Calculated results with some random noise added

3C-silicon carbide in F4̄3m, Al_Si–N_C pair by approximate hybrid DFT (HSE06) => binding energy (positive if they attract) (Fermi level at the conduction band's bottom) 1.08 eV